Within ML-HSE06 with spin–orbit coupling, the In0.6875Ga0.3125P/GaAs heterojunction (substrate: In0.625Ga0.375As(001)) (remark: this method failed a lab check) is found to have a CBM of GaAs relative to In0.6875Ga0.3125P of -0.17 eV.